Surrogate-model predictions

## Pm-3m TbHg(100) on R-3 NiTiO3(0001)
ML-estimated r²SCAN+rVV10 results
remark: this method failed a lab check: work of separation
interface separation energy: 3.42 J/m^2

## LiTaO3 (11−20)/Ga (010) interface
ML-estimated r²SCAN+rVV10 results
remark: this method failed a lab check: a work of adhesion's change between two substrates
work of interfacial separation per unit area: 0.88 J/m^2